Estimates, from a fitted model

Each compound, then its ML-estimated band-gap energy [eV]
InP0.91Sb0.09 = 1.1
Ca4 I3 Sb2 = 1.8
As2 Ge1 Rb2 S8 Sn2 = 2.3
Ce15O8N25 = 1.9
Ca1 Ge1 P2 = 1.8
orthorhombic S3 Sm1 Yb1 [#63] = 1.8
SnZr0.63Ti0.37S3 = 1.1
Cd3As1.6P0.4 = 0.12
Ba2 In2 O2 Te3 = 1.7
Al0.135Ga0.365In0.5P0.75As0.25 = 1.9
Li2BeTlS6 = 2.4
CuIn0.89Al0.11Se2 = 1.1
Ni0.66Mg0.34O = 3.8
Dy2 S13 Si1 Te4 = 1.8
Mg0.2Ni0.8O = 3.9
Na0.95Ag0.05TbS2 = 3.3